Estimates, from a fitted model

# ML-estimated bulk modulus B [GPa]; ML-estimated heat of formation [eV/atom]
HO2Pd (P21/c, #14) is 102 -0.71
Mg0.96Mn0.04O2H2 is 41.3 -1.89
WO2Br2 is 27.9 -1.44
SiNi2S4 is 86 -0.63
Ni2W3C0.3O0.7 is 342 -0.29
MnAsSe3 (R-3, #148) is 33.2 -0.42
Ni2W3As is 283 -0.12
ZnFeTa4O12 is 196 -2.76